Predictions of a model fitted to DFT

Ti7Zn4Ni2SnO22 in P-1 by ML-r²SCAN+U+rVV10 -> predicted E_gap 2.80 eV
Hf₂Pd₃Fe₂ in C2/m, No. 12 by ML-r2SCAN -> predicted E_gap 0.00 eV